Estimates, from a fitted model

O13SrW6 displays an ML-estimated ΔH_f of -2.16 eV per atom.

Cr3P4 displays an ML-estimated ΔH_f of -0.45 eV per atom.

Li2NO3 displays an ML-estimated ΔH_f of -1.30 eV per atom.

Rh0.48Co0.52 displays an ML-estimated ΔH_f of -0.03 eV per atom.